Estimates, from a fitted model

Columns: ML-estimated bulk modulus [GPa]; ML-estimated formation enthalpy [eV per atom]; ML-estimated hardness [gigapascals]
KTeOH₃ = 13.1 -0.83 0.9
Sr₂MgCu₂(PrO₄)₂ = 118 -2.71 7.7
InAsSe₂ = 33.8 -0.41 1.4
PO(SO₃)·H₂O = 22.3 -1.57 2.3
ZnIrSe₃ = 73 -0.51 3.1
Li₂.₂₄In₁.₃₈Ag₀.₃₇₂₄Au₀.₀₀₇₆ (space group F4̄3m) = 36.3 -0.28 2.4
(BrCl₄)₂Cr₂O₇ = 9.7 -0.74 0.9
Pb₇Rh₃ (space group Im3̄m) = 85 -0.13 2.2
MnRu₄P₁₂ = 168 -0.54 12
In0.7Sb0.3 = 41.2 -0.05 1.1
KAl₉Fe₂ (space group P6/mmm) = 75 -0.20 5.0
Ca₀.₂₅Eu₀.₇₅Fe₄P₁₂ = 143 -0.57 11
LiGaGe2O6 = 112 -2.12 9
YFe₄As₁₂ = 123 -0.37 7.9
PdCrZnAl = 123 -0.41 3.9
IrS₀.₂O₁.₈ = 228 -0.89 13